Compound, Symmetry, System, Method, E_f [eV]
CsY2Ag3Te5, Cmcm, "point defect V_Te^0, in the tellurium-rich limit", ML-r²SCAN+rVV10, 2.25
BaSi7N10, Pc, "point defect V_Si^0, in the silicon-rich limit", ML-DFT (r2SCAN), 9.73